Estimates for ideal, clean interfaces

[ML-estimated r2SCAN+rVV10] diyttrium carbide (0001)/rhombohedral lanthanum aluminate (10-11) stack (remark: this method failed a lab check: work of separation): separation work = 1.49 J/m2
[ML-estimated r2SCAN+rVV10] Pm-3m LaSn3(100) on Pm-3m ScRh3(100): separation work = 3.68 J/m2
[ML-estimated r2SCAN+rVV10] Pt3Si (11-1)/PaAs2 (001) stack: separation work = 2.38 J/m2
[ML-estimated r2SCAN+rVV10] iridium monosilicide (101)/cadmium diarsenide (100) stack (remark: this method failed a lab check: work of separation): separation work = 1.43 J/m2
[ML-estimated r2SCAN+rVV10] platinum digermanide (110)/Fe3Al2Si4 (010) stack: separation work = 2.43 J/m2
[ML-estimated r2SCAN+rVV10] YAg (111)/cubic lanthanum (111) stack: separation work = 1.93 J/m2
[ML-estimated r2SCAN+rVV10] titanium trialuminide (112)/LaCu2 (10-11) stack: separation work = 2.36 J/m2
[ML-estimated r2SCAN+rVV10] ditungsten boride (211)/BaNbO3 (100) stack: separation work = 2.66 J/m2
[ML-estimated r2SCAN+rVV10] Cmcm ZrSi2(001) on I41/a CaMoO4(001) (remark: this method failed a lab check: work of separation): separation work = 0.95 J/m2
[ML-estimated r2SCAN+rVV10] zinc germanium arsenide (100)/gallium phosphide (110) stack: separation work = 1.16 J/m2
[ML-estimated r2SCAN+rVV10] MnIr (112)/aluminum nitride (11-20) stack (remark: this method failed a lab check: work of separation): separation work = 2.34 J/m2
[ML-estimated r2SCAN+rVV10] Nb-ended Nb2AlC (0001)/nickel (111) interface (remark: this method has passed no lab check, and failed one on pairs that react): ideal work of separation (W_sep) = 5.39 J/m2
[ML-estimated r2SCAN+rVV10] Fm-3m LaS(100) on R-3m B13C2(0001): separation work = 2.26 J/m2
[ML-estimated r2SCAN+rVV10] copper (110)/lithium orthoniobate (110) stack (remark: this method failed a lab check: work of separation): separation work = 0.9 J/m2
[ML-estimated r2SCAN+rVV10] R3m InSe(0001) on Fm-3m Li2Te(111): separation work = 0.24 J/m2
[ML-estimated r2SCAN+rVV10] Pm-3n Nb3Au(111) on R3m MoS2(0001) (remark: this method failed a lab check: work of separation): separation work = 1.48 J/m2
[ML-estimated r2SCAN+rVV10] I4/m Ti5Se4(110) on P63/mmc C(0001): separation work = 0.35 J/m2
[ML-estimated r2SCAN+rVV10] IrGe (001)/germanium selenide (100) stack (remark: this method failed a lab check: work of separation): separation work = 0.99 J/m2
[ML-estimated r2SCAN+rVV10] Pt2Ge (10-11)/zirconium carbide (100) stack: separation work = 3.04 J/m2
[ML-estimated r2SCAN+rVV10] rhenium (10-10)/trinickel diselenide (01-12) stack: separation work = 2.85 J/m2
[ML-estimated r2SCAN+rVV10] yttrium niobate (010)/BiGaO3 (010) stack: separation work = 0.27 J/m2
[ML-estimated r2SCAN+rVV10] lanthanum oxytelluride (101)/platinum(II) sulfide (100) stack: separation work = 1.59 J/m2
[ML-estimated r2SCAN+rVV10] P4/mbm Mo3B2(100) on Pnnm PtGe2(101): separation work = 3.74 J/m2
[ML-estimated r2SCAN+rVV10] I4/mcm CoSn2(101) on R3m GeTe(11-20) (remark: this method failed a lab check: work of separation): separation work = 0.7 J/m2